Estimated by a model fitted to DFT

| compound | method | remark | work of separation (WoS) [J m-2] |
|---|---|---|---|
| I4/mmm La2BiO2(101) on Fd-3m TiW(111) [bcc (111)] | ML-predicted r2SCAN+rVV10 | - | 2.59 |
| Ta2O5(100)/PbF2(111) | ML-predicted r2SCAN+rVV10 | - | 1.19 |
| Im-3m Ir3Ge7(100) on F-43m GaSb(100) | ML-predicted r2SCAN+rVV10 | this method failed a lab check: work of separation | 1.68 |
| YbPd(110)/Dy(10-11) | ML-predicted r2SCAN+rVV10 | - | 2.01 |